Estimates for ideal, clean interfaces

compound, functional, remark, ideal work of separation [J/m²]
Pbam Y4C5(010) on P-3m1 Zr5Te6(11-20), ML-predicted r²SCAN+rVV10, -, 2.68
P63/mmc Ru(10-11) on Fm-3m La(110), ML-predicted r²SCAN+rVV10, -, 3.72
TlBr(110)/La₂Zr₂O₇(110) stack, ML-predicted r²SCAN+rVV10, -, 0.58
NiSi₂(111)/ThTe(110) stack, ML-predicted r²SCAN+rVV10, -, 1.97
Ca₃GeO(121)/AgInO₂(011̄2) stack, ML-predicted r²SCAN+rVV10, -, 1.82
MgO₂H₂(0001)/cubic CuI(111)B stack, ML-predicted r²SCAN+rVV10, -, 0.23
CuAu(101)–Y₂Si₂O₇(111) interface, ML-predicted r²SCAN+rVV10, this method failed a lab check: a work of adhesion's change between two substrates, 0.71
CuAl₂(110)/BaSnO₃(100) stack, ML-predicted r²SCAN+rVV10, this method failed a lab check: work of separation, 2.43